Compound	Symmetry	Case	Theory	Formation energy [eV]
ZrTi4TaN8	Amm2	neutral V_N defect, N-rich chemical potentials	ML-r²SCAN	2.31
Cd2GaNbO6	P21/c	neutral O vacancy, O-rich	ML-r²SCAN	4.73
LaY2ScTe4	P2/m	neutral V_Sc defect, Sc-rich chemical potentials	ML-r²SCAN+rVV10	0.31
LuCu2In	Fm-3m	neutral V_Cu defect, Cu-rich chemical potentials	ML-r²SCAN	0.23
CaFeScO4	P2_1/m	neutral V_Fe defect, Fe-rich chemical potentials	ML-r²SCAN	6.34
V3Ge	I-4	neutral Ge vacancy, Ge-rich	ML-r²SCAN	3.66
Tl4Sr8PdUNb10O40	P4/m	neutral V_O defect, O-rich chemical potentials	ML-r²SCAN	1.29
SnAu5Zr	P4/mmm	neutral V_Au defect, Au-rich chemical potentials	ML-GGA-PBEsol	0.38
BaPtGeO5	P2_1/m	neutral V_O defect, O-rich chemical potentials	ML-r²SCAN	1.98
Mn2VSe6	C2/m	neutral v_Mn defect, Mn-rich chemical potentials	ML-r²SCAN+rVV10	3.51
Gd2HgS4	Fd-3m	neutral V_Hg defect, Hg-rich chemical potentials	ML-r²SCAN+rVV10	2.96
Zr2SbPRu2	P4/mmm	neutral V_Zr defect, Zr-rich chemical potentials	ML-r²SCAN	1.83
Ta3Al2N	P4_132	neutral V_N defect, N-rich chemical potentials	ML-r²SCAN	3.19
Y3AgN	Pm-3m	neutral V_N defect, N-rich chemical potentials	ML-r²SCAN	4.22
CaTaP2OsPd	P-6m2	neutral Pd vacancy, Pd-rich	ML-r²SCAN	0.98
MgGa2SiO6	P2_12_12_1	neutral V_Ga defect, Ga-rich chemical potentials	ML-r²SCAN	9.52
NaIn3N4	P2_1/c	neutral V_N defect, N-rich chemical potentials	ML-r²SCAN	-0.28
TiPdTe5	Cmcm	neutral V_Te defect, Te-rich chemical potentials	ML-r²SCAN+rVV10	0.98
Sr6Mg2P	P2_1/c	neutral V_P defect, P-rich chemical potentials	ML-r²SCAN	3.00
MgZr6ScN4	C2/c	neutral V_Zr defect, Zr-rich chemical potentials	ML-r²SCAN	3.23
Ca2Be6Si4Se13S3	Pm	neutral Se vacancy, Se-rich	ML-r²SCAN+rVV10	2.47
Sr4La2O7	C2/m	neutral V_O defect, O-rich chemical potentials	ML-r²SCAN	6.72
RbLu3In2S6	P-3m1	neutral V_In defect, In-rich chemical potentials	ML-r²SCAN+rVV10	0.60
Hf3TiGaC3	P-3m1	neutral V_Hf defect, Hf-rich chemical potentials	ML-r²SCAN	5.92
ZnMnS2	R3m	neutral V_S defect, S-rich chemical potentials	ML-r²SCAN+rVV10	3.96
Mo6Ru3RhN2	R32	neutral N vacancy, N-rich	ML-r²SCAN	2.00
W5P3	I4/mcm	neutral V_P defect, P-rich chemical potentials	ML-r²SCAN	1.03
NdTa2O6	P4_2/mnm	neutral V_O defect, O-rich chemical potentials	ML-r²SCAN	6.27
Mg3MoO6	R-3	neutral V_O defect, O-rich chemical potentials	ML-r²SCAN	4.54
MgTiAuIn	Pm	neutral V_Ti defect, Ti-rich chemical potentials	ML-r²SCAN	1.07
LaCuOTe	P2_1/m	neutral V_O defect, O-rich chemical potentials	ML-r²SCAN	6.44
BaCa2GaO4Cl	I4/mcm	neutral V_Ga defect, Ga-rich chemical potentials	ML-r²SCAN	8.29